At the ML-r2SCAN meta-GGA level, ZnPtMoO6 (space group P-31c) (remark: without LO-TO splitting) shows a highest optical phonon frequency at Γ of 758 1/cm.

According to ML-r2SCAN meta-GGA, CdMoN2 (space group R-3m) (remark: without LO-TO splitting) has a highest optical phonon frequency at Γ of 688 1/cm.

At the ML-r2SCAN meta-GGA level, SrMg2F6 (space group Cm) (remark: without LO-TO splitting) shows a highest optical phonon frequency at Γ of 543 1/cm.

According to ML-r²SCANh, K7NaNb8O16F16 (space group P1) (remark: without LO-TO splitting) has a highest optical phonon frequency at Γ of 978 1/cm.

At the ML-r²SCAN+rVV10 level, strontium iodide (space group Pbca) (remark: without LO-TO splitting) shows a highest optical phonon frequency at Γ of 138 1/cm.

At the ML-r²SCAN+U level, MgV2(RhO4)2F2 (space group P1) (remark: without LO-TO splitting) shows a highest optical phonon frequency at Γ of 893 1/cm.

At the ML-r²SCAN+rVV10 level, Y6TeO12 (space group R-3) (remark: without LO-TO splitting) shows a highest optical phonon frequency at Γ of 714 1/cm.

According to ML-DFT (PBEsol), Nb2RuPtO9 (space group Cmmm) (remark: without LO-TO splitting) has a highest optical phonon frequency at Γ of 818 1/cm.

At the ML-r²SCAN+U level, ScAlCr2O6 (space group P2/c) (remark: without LO-TO splitting) shows a highest optical phonon frequency at Γ of 732 1/cm.

At the ML-r²SCAN+U level, Li4Fe2Te3O10 (space group P-1) (remark: without LO-TO splitting) shows a highest optical phonon frequency at Γ of 759 1/cm.

According to ML-r2SCAN meta-GGA, Cs3Sc2AlF12 (space group P-1) (remark: without LO-TO splitting) has a highest optical phonon frequency at Γ of 649 1/cm.

According to ML-r2SCAN meta-GGA, CrCo2Ni (space group R-3m) (remark: without LO-TO splitting) has a highest optical phonon frequency at Γ of 289 1/cm.

At the ML-r2SCAN meta-GGA level, Ca2HfSnSi2O10 (space group P-1) (remark: without LO-TO splitting) shows a highest optical phonon frequency at Γ of 983 1/cm.

According to ML-r2SCAN meta-GGA, TlGaAl2As4 (space group R-3) (remark: without LO-TO splitting) has a highest optical phonon frequency at Γ of 353 1/cm.

At the ML-r²SCAN+U level, Rb2AgSbF6 (space group Ama2) (remark: without LO-TO splitting) shows a highest optical phonon frequency at Γ of 511 1/cm.

According to ML-r2SCAN meta-GGA, RbKInF6 (space group C2/c) (remark: without LO-TO splitting) has a highest optical phonon frequency at Γ of 501 1/cm.